Surrogate-model predictions

Formula, Symmetry, Case, Method, Result
wurtzite GaN, -, Re–Ti defect pair (Re(Ga)–Ti(Ga)), ML-DFT-HSE06, "binding energy E_b (neutral pair from neutral constituents, positive = bound) 0.61 eV"
HfZrO4, Pc, "Ar migration by the interstitial mechanism, ordered ferroelectric, charge 0", surrogate DFT-r2SCAN, migration barrier 1.48 eV
zinc-blende GaAs, -, N–Zr defect pair (N(As)–Zr(Ga)), ML-estimated DFT-HSE06, "binding energy E_b (E_F at the VBM, positive = bound) 0.27 eV"
sapphire (Al2O3), -, Sr–Zr defect pair (Sr(Al)–Zr(Al)), ML-estimated DFT-HSE06, "binding energy E_b ((Sr(Al)–Zr(Al))[+] formed from Sr(Al)[0] + Zr(Al)[+], positive = bound) 0.45 eV"